VAsO5 [C2], at 300 K by ML-r²SCAN -> frequency below which heat is carried (50%) 62 cm-1
ZrTaO3F3 [#7], at 300 K by ML-r²SCAN -> frequency below which heat is carried (50%) 68 cm-1
CaB2C2 [I4/mcm], at 300 K by ML-r²SCAN -> frequency below which heat is carried (50%) 236 cm-1
Y3MnTlSe7 [#173], at 300 K by ML-r²SCAN -> frequency below which heat is carried (50%) 29 cm-1
Al2SiS [#115], at 300 K by ML-r²SCAN -> frequency below which heat is carried (50%) 95 cm-1
Bi4ZrS8 [#216], at 300 K by ML-r²SCAN -> frequency below which heat is carried (50%) 22 cm-1
Sr3SbN [#194], at 300 K by ML-r2SCAN+rVV10 -> frequency below which heat is carried (50%) 65 cm-1
BaRuSe3 [#12], at 300 K by ML-r²SCAN -> frequency below which heat is carried (50%) 39 cm-1
Ba5Sr3BeSi2O13 [P1], at 300 K by ML-r²SCAN -> frequency below which heat is carried (50%) 42 cm-1
AgHfO(PO4) [#15], at 300 K by ML-r²SCAN -> frequency below which heat is carried (50%) 104 cm-1
ordered Sr0.5Ca0.5P [#189], at 300 K by ML-r2SCAN+rVV10 -> frequency below which heat is carried (50%) 62 cm-1
Cs3Dy4Bi2Br7Cl14 [P2], at 300 K by ML-r2SCAN+rVV10 -> frequency below which heat is carried (50%) 19 cm-1
BaAlFeTiO6 [Pc], at 300 K by ML-r2SCAN+U -> frequency below which heat is carried (50%) 51 cm-1
SnB12N2 [C2/c], at 300 K by ML-r²SCAN -> frequency below which heat is carried (50%) 133 cm-1
ordered CaTe0.25S0.75 [#13], at 300 K by ML-r²SCAN -> frequency below which heat is carried (50%) 52 cm-1
GeVO4 [#65], at 300 K by ML-r2SCAN+U -> frequency below which heat is carried (50%) 132 cm-1
SrCu(SeO4)2 [P-1], at 300 K by ML-r2SCAN+U -> frequency below which heat is carried (50%) 55 cm-1
HfSnS3 [Pnma], at 300 K by ML-r2SCAN+rVV10 -> frequency below which heat is carried (50%) 38 cm-1
BiGeSbO6 [#163], at 300 K by ML-r²SCAN -> frequency below which heat is carried (50%) 70 cm-1
GaAl2P3 [#9], at 300 K by ML-r2SCAN+rVV10 -> frequency below which heat is carried (50%) 60 cm-1
CaBi2MgS5 [#140], at 300 K by ML-r²SCAN -> frequency below which heat is carried (50%) 45 cm-1
Ca4SnAs4 [#218], at 300 K by ML-r²SCAN -> frequency below which heat is carried (50%) 36 cm-1
YWN3 [#26], at 300 K by ML-r²SCAN -> frequency below which heat is carried (50%) 69 cm-1
Ce3Ga5S12 [#230], at 300 K by ML-r²SCAN -> frequency below which heat is carried (50%) 35 cm-1
K3GaAg2Te4 [#225], at 300 K by ML-r²SCAN -> frequency below which heat is carried (50%) 24 cm-1
Co4SnS8 [#216], at 300 K by ML-r²SCAN -> frequency below which heat is carried (50%) 57 cm-1
ordered Mo0.5W0.5PS2O2 [#2], at 300 K by ML-r2SCAN+U -> frequency below which heat is carried (50%) 40 cm-1
Mg8In7WF40 [#180], at 300 K by ML-r²SCAN -> frequency below which heat is carried (50%) 48 cm-1
Zr6Ta2O17 [#46], at 300 K by ML-r²SCAN -> frequency below which heat is carried (50%) 77 cm-1
Zn9SnS10 [#5], at 300 K by ML-r²SCAN -> frequency below which heat is carried (50%) 38 cm-1
Ca6Rh(CN2)2N3 [P21212], at 300 K by ML-r²SCAN -> frequency below which heat is carried (50%) 69 cm-1
Ba2CdO3 [#15], at 300 K by ML-r²SCAN -> frequency below which heat is carried (50%) 36 cm-1